Learned estimates of DFT results for known or invented materials (not simulated directly).

- monoclinic Au1 Cu1 Se4 Y2 [P2_1/c, no. 14]: ML-r2SCAN high-frequency dielectric constant ε∞ (r2SCAN) 8.8